Task: estimate the ML-DFT-r2SCAN result for CeNd2Os2 (Immm) (remark: probably metallic, and in good metals electrons carry most of the heat).
Answer: minimum phonon thermal conductivity 0.42 W/(m·K)

Task: estimate the ML-DFT-r2SCAN result for La2Au3ZnSi4 (C2221) (remark: probably metallic, and in good metals electrons carry most of the heat).
Answer: minimum phonon thermal conductivity 0.69 W/(m·K)

Q: What does ML-DFT-r2SCAN give for HfMoSb (I4/mmm) (remark: probably metallic, and in good metals electrons carry most of the heat)?
A: The minimum phonon thermal conductivity is 0.66 W/(m·K).

Q: What does ML-r2SCAN+rVV10 give for Ni2In3Sb3 (Pmmm) (remark: probably metallic, and in good metals electrons carry most of the heat)?
A: The minimum phonon thermal conductivity is 0.49 W/(m·K).

Task: estimate the ML-DFT-r2SCAN result for ScCoIrSi2 (I-4m2) (remark: probably metallic, and in good metals electrons carry most of the heat).
Answer: minimum phonon thermal conductivity 1.2 W/(m·K)

Task: estimate the ML-r2SCAN+rVV10 result for Li2Cu2Se5 (Cmcm).
Answer: minimum phonon thermal conductivity 0.57 W/(m·K)

Q: What does ML-r2SCAN+rVV10 give for Cs2NaDyBr6 (R-3)?
A: The minimum phonon thermal conductivity is 0.30 W/(m·K).

Task: estimate the ML-r2SCAN+rVV10 result for Rb2Sc2HfS6 (C2/m).
Answer: minimum phonon thermal conductivity 0.63 W/(m·K)

Q: What does ML-DFT-r2SCAN give for TiVRuSn (F-43m)?
A: The minimum phonon thermal conductivity is 1.1 W/(m·K).

Q: What does ML-r2SCAN+rVV10 give for O14H16N2 (P21/c)?
A: The minimum phonon thermal conductivity is 1.2 W/(m·K).

Task: estimate the ML-DFT-r2SCAN result for Mg2FeRu2Rh3C2 (R-3m) (remark: probably metallic, and in good metals electrons carry most of the heat).
Answer: minimum phonon thermal conductivity 1.3 W/(m·K)

Q: What does ML-DFT-r2SCAN give for La2ScNiO (P4/mmm) (remark: probably metallic, and in good metals electrons carry most of the heat)?
A: The minimum phonon thermal conductivity is 0.65 W/(m·K).

Q: What does ML-DFT-r2SCAN give for La2FeZn3As4 (P-4m2) (remark: probably metallic, and in good metals electrons carry most of the heat)?
A: The minimum phonon thermal conductivity is 0.66 W/(m·K).

Task: estimate the ML-DFT-r2SCAN result for IrAs2 (iridium diarsenide) (Pnma).
Answer: minimum phonon thermal conductivity 1.0 W/(m·K)

Q: What does ML-r2SCAN+rVV10 give for C14H8AgAs5 (C2/c)?
A: The minimum phonon thermal conductivity is 0.64 W/(m·K).

Q: What does ML-DFT-r2SCAN give for Sc3HfCu2 (P4mm) (remark: probably metallic, and in good metals electrons carry most of the heat)?
A: The minimum phonon thermal conductivity is 0.76 W/(m·K).

Task: estimate the ML-DFT-r2SCAN result for ScCo6Ge4Pd2 (P6/mmm) (remark: probably metallic, and in good metals electrons carry most of the heat).
Answer: minimum phonon thermal conductivity 1.2 W/(m·K)

Task: estimate the ML-r2SCAN+U result for BaW10O17 (C2/c).
Answer: minimum phonon thermal conductivity 1.1 W/(m·K)

Q: What does ML-DFT-r2SCAN give for CaRu2AlP (I4mm) (remark: probably metallic, and in good metals electrons carry most of the heat)?
A: The minimum phonon thermal conductivity is 1.0 W/(m·K).

Task: estimate the ML-r2SCAN+U result for RbCa3V3O12 (C2/c).
Answer: minimum phonon thermal conductivity 1.1 W/(m·K)

Q: What does ML-DFT-r2SCAN give for Ti3Fe2Sn (P4/mmm) (remark: probably metallic, and in good metals electrons carry most of the heat)?
A: The minimum phonon thermal conductivity is 1.0 W/(m·K).

Task: estimate the ML-r2SCAN+U result for Zn4B2Se6O25 (P-3).
Answer: minimum phonon thermal conductivity 1.1 W/(m·K)

Task: estimate the ML-r2SCAN+rVV10 result for Ba3Ge2Hf2 (P21/m) (remark: probably metallic, and in good metals electrons carry most of the heat).
Answer: minimum phonon thermal conductivity 0.33 W/(m·K)

Q: What does ML-DFT-r2SCAN give for La3NiSn7 (Amm2) (remark: probably metallic, and in good metals electrons carry most of the heat)?
A: The minimum phonon thermal conductivity is 0.51 W/(m·K).